Ca2La2AgPd19Au4 in P-42m, No. 111 was studied in ML-r²SCAN, where its lowest plasmon equals 9.3 eV. Within ML-r2SCAN+rVV10, the (110) facet of Ge2MoO7 in Pmn2_1, No. 31 (from the bulk band edges) is found to have an electron affinity of 6.36 eV. La2NiGe2 in P3, No. 143 was studied in ML-r²SCAN, where its interband ε2 (1.25 eV) equals 22.7. Rb3AsSe3 in R3m, No. 160 was studied in ML-r2SCAN+rVV10 and r2SCAN, where its hole polaron binding equals 95 meV. NaAlCoH6 in F-43m, No. 216 was studied in ML-r²SCAN, where its density equals 2.45 g/cm³. Within ML-r²SCAN, Ca7Ge3 in Pm, No. 6 is found to have a permittivity at 633 nm (ε2) of 17.1. Sr2Cu2BAsS8 in I-4, No. 82 was studied in ML-r2SCAN+rVV10 and r2SCAN, where its largest shear d equals 27.7 pC/N. Within ML-r²SCAN, GeInF6 in P-1, No. 2 is found to have a gap slope with pressure of 18 meV/GPa. CaLa4Co2 in P-1, No. 2 was studied in ML-r²SCAN, where its interband ε2 (2 eV) equals 18.9. Within ML-r2SCAN shifted to the HSE06 gap, Ba7Dy14As4S29 in C2/m, No. 12 is found to have a birefringence at long wavelengths of 0.087. DyGa3(BO3)4 in R32, No. 155 (absolute temperature 300 K) was studied in ML-r²SCAN, where its frequency below which heat is carried (50%) equals 87.8 cm-1. CaMgSe2 in Cmcm, No. 63 was studied in ML-r2SCAN+rVV10, where its volume equals 24.8 Å³ per atom.